Every entry in this file is a machine-learned estimate of what the listed functional would return, not a calculated or measured result. Some random noise has been added.

Based on ML-estimated r2SCAN, the energy of segregation (dopant at the optimal interface site minus dopant in the semiconductor) for substitutional N at the boundary between Si (110) and a film of YCu₅ (relaxed from COD 2106139) (remark: an idealized interface) is estimated at -3.4 eV.
The solute segregation energy (energy with the dopant at its preferred interface site less that with it in the semiconductor) for substitutional Mg at the Si (110) face beneath a layer of PdSn₄ (remark: an idealized interface), according to ML-estimated r2SCAN, is about -2.3 eV.
We consider a single O interstitial at the junction of Tl (hcp) and Ge (111) (remark: an idealized interface), for which the ML-estimated r2SCAN bulk-to-interface transfer energy (dopant energy at the best interface site minus that in the semiconductor) is about -1.1 eV.
The table lists the ML-estimated r2SCAN segregation energy (best interface site versus semiconductor bulk, negative values favour pile-up) for an extra N atom between lattice sites at the junction of TaMoN (relaxed from COD 1525430) and Si (100) (remark: an idealized interface) as -2.7 eV.
When B on a host lattice site in the interfacial region of TiAl₃/Ge (100) (remark: an idealized interface) is treated with ML-estimated r2SCAN, the segregation energy (minimum dopant energy over interface sites minus its energy within the semiconductor) is -0.9 eV.
Density functional theory with ML-estimated r2SCAN puts the segregation energy (best interface site versus semiconductor bulk, negative values favour pile-up) for the Ta interstitial where Ba meets Si (100) (remark: an idealized interface) at about -0.13 eV.
The dopant segregation energy for a single F interstitial at the junction of Nb (bcc) and SiGe (110) (remark: an idealized interface), according to ML-estimated r2SCAN, is -1.26 eV.
The best-site segregation energy (interface minus semiconductor interior) obtained with ML-estimated r2SCAN for In on the Ge sublattice where a-Lu₂O₃ meets Ge (100) (remark: an idealized interface; a learned potential made the glass) is -0.21 eV.
For reference, the ML-estimated r2SCAN best-site segregation energy (interface minus semiconductor interior) for an interstitial B atom at the buried interface of ZrPt₃ (relaxed from COD 1522858)-covered SiGe (100) (remark: an idealized interface) is -2.6 eV.
Result for YRh₂ on Si (100) with the S interstitial at the interface (remark: an idealized interface), ML-estimated r2SCAN level, segregation energy (best interface site versus semiconductor bulk, negative values favour pile-up): -1.3 eV.
With the ML-estimated r2SCAN functional, the interfacial segregation energy (energy at the preferred interface site, taking the semiconductor interior as zero) for a substitutional Sn atom located at the Si (110)/Ti₃Pt₅ boundary (remark: an idealized interface) works out to -0.1 eV.
With the ML-estimated r2SCAN functional, the dopant segregation energy (positive if the dopant prefers the semiconductor interior to every interface site) for an interstitial Mn atom placed at the RhGa-on-Si (100) interface (remark: an idealized interface) works out to about -1.9 eV.
System: the Pd interstitial at the Mo₈P₅/Si (111) interface (remark: an idealized interface); functional: ML-estimated r2SCAN; segregation energy per dopant atom: -1.4 eV.
[ML-estimated r2SCAN] The dopant segregation energy (best interface site relative to the semiconductor interior, negative if the interface is preferred) for an interface between CaGe and Ge (110) containing a single Zn atom replacing Ge (remark: an idealized interface) is -0.68 eV.
